Q: What does an ML model of a dielectric-dependent hybrid + spin-orbit coupling give for the NaTa0.75Sb0.25O3/KTa0.75Sb0.25O3 interface, (001) orientation, at the in-plane lattice constant of LSAT (remark: this method failed a lab check)?
A: The hole barrier from the first layer into the second is -0.11 eV.

Q: What does ML-r2SCAN+rVV10 with HSE06 band edges give for a cubic V3Sn(110)/rhombohedral boron subphosphide (01-12) stack (remark: this method failed a lab check)?
A: The electron barrier is 1.09 eV.

Q: What does ML-RPBE give for the (111) facet of GdHg2Sn (space group #123)?
A: The adsorption energy of Cl by RPBE is -1.63 eV.

Task: estimate the ML-r2SCAN+rVV10 result for the (311) facet of LaInBiTe (space group #12).
Answer: work function 3.84 eV

Task: estimate the ML-r2SCAN result for the (0001) facet of Hf4N5 (space group #187).
Answer: surface energy 0.97 J/m²

Q: What does ML-r2SCAN give for Li3Hf2AlWO10 (space group #102)?
A: The static dielectric constant is 23.6.

Task: estimate the ML-HSE06 result for paraelectric hexagonal YGaO3.
Answer: estimated band gap 4.38 eV

Q: What does ML-r2SCAN give for the (105) facet of Ba3In8 (space group #71)?
A: The adsorption energy of H by r2SCAN is -0.17 eV.

Task: estimate the ML-r2SCAN result for Ga4CuAgAu12 (space group P42/mnm).
Answer: estimated band gap 0.00 eV

Task: estimate the ML-r2SCAN and r2SCAN+rVV10 result for Rb2Te2 (space group P-62m).
Answer: static dielectric constant 5.97

Q: What does ML-r2SCAN+U give for Mn2(PO4)Cl (space group #33)?
A: The shear modulus is 30.9 GPa.

Q: What does ML-r2SCAN give for the (110) facet of CuMg2HfO6 (space group #14)?
A: The ionization potential is 6.34 eV.